Properties predicted by machine learning for possibly hypothetical materials (not calculations)

When the (0001) facet of aluminum gallium gold nitride Al7GaAuN7 (#156) is calculated with ML-r²SCAN, the WF is 4.73 eV.

We ran ML-r²SCAN on the (013) facet of Y-Rh-Zn compound Y4Rh3Zn (#47) and found that its WF is 3.28 eV.